Surrogate-model predictions

Q: What does ML-estimated HSE06 give for the B_Hf-Sc_Hf complex in monoclinic HfO2 (remark: shallow levels aren't counted)?
A: The +1/0 level below the conduction band minimum is 5.02 eV.

Q: What does ML-predicted HSE06 give for a complex of an As_Ti substitution and substitutional Fe on the Ti sublattice in anatase TiO2 (remark: shallow levels aren't counted)?
A: The depth of the +3/+2 level below the CBM is 3.15 eV.

Q: What does ML-HSE06 give for Ge at a site normally held by Al next to substitutional Mn on the Al site in wurtzite AlN (remark: shallow levels aren't counted)?
A: The transition level below conduction band (0/-2) is 0.45 eV.

Q: What does ML-HSE06 give for a nearest-neighbor pair of cadmium in place of one zirconium atom and aluminum on the zirconium site in HfZrO4 in Pc (an ordered alloy) (remark: shallow levels aren't counted)?
A: The transition level below conduction band (0/-1) is 4.66 eV.

Task: estimate the ML-estimated HSE06 result for C on Hf's site next to Hf on O's site in hafnon, HfSiO4 (remark: shallow levels aren't counted).
Answer: transition level below conduction band (-2/-3) 1.3 eV

Q: What does ML-HSE06 give for one Zr atom in place of a host Ce atom and Se at a site normally held by O on neighbouring sites in fluorite CeO2 (remark: shallow levels aren't counted)?
A: The +6/+4 level below the conduction band minimum is 2.78 eV.

Task: estimate the estimated HSE06 result for the Hf_Si-P_N complex in β-Si3N4 in P63/m (remark: shallow levels aren't counted).
Answer: E_C − ε(-1/-2) 1.15 eV

Q: What does surrogate HSE06 give for Ga on Ti's site next to interstitial C in tetragonal SrTiO3 (remark: shallow levels aren't counted)?
A: The depth of the 0/-1 level below the CBM is 0.47 eV.

Q: What does estimated HSE06 give for a Hf atom occupying a Ga site paired with a F interstitial in wurtzite GaN (remark: shallow levels aren't counted)?
A: The charge transition level (+2/+1) below the conduction band minimum is 2.99 eV.

Q: What does ML-estimated HSE06 give for Ca on the Al sublattice with the O_Al substitutional defect as its nearest neighbour in alpha-Al2O3 in R-3c (remark: shallow levels aren't counted)?
A: The transition level below conduction band (-4/-5) is 0.79 eV.

Task: estimate the ML-HSE06 result for a vacancy of B next to interstitial Cl in hexagonal BN (remark: shallow levels aren't counted).
Answer: energy of the +1/0 transition below the conduction band bottom 4.98 eV

Q: What does estimated HSE06 give for Ca on Zr's site next to K on Zr's site in monoclinic ZrO2 (remark: shallow levels aren't counted)?
A: The depth of the -3/-5 level below the CBM is 2.73 eV.